Values estimated by a neural network for real and hypothetical materials (not simulated directly).

SiGe (Ge content 75%)/Si0.59375Ge0.28125Sn0.125 on Si(001); ML-HSE06 + spin-orbit coupling; estimated Eg(Si0.59375Ge0.28125Sn0.125) 0.50 eV